Approximate values from a learned model for known or invented materials

## PtSrSeO6 (11-22) (space group P312, #149)
ML-r2SCAN meta-GGA results
IP: 5.7 eV

## InCdAgS3 (22-3) (space group Cc, #9)
ML-r2SCAN+rVV10 results
IP: 6.0 eV

## Zn3Ca2Ba2As3F5 (107) (space group P4/nmm, #129)
ML-r2SCAN meta-GGA results
IP: 3.3 eV

## GaZn2Mg8NaSb4Te6 (011) (space group P-1, #2)
ML-r2SCAN+rVV10 results
IP: 4.7 eV